Estimates for ideal, clean interfaces

C40 TaGe2(0001)/cubic CuI(110) interface; surrogate r²SCAN+rVV10 (remark: this method failed a lab check: work of separation); work of separation (WoS) 1.1 J/m^2
P63/mmc GaS(0001) on Pa-3 ZnSe2(110); surrogate r²SCAN+rVV10; work of separation (WoS) 0.2 J/m^2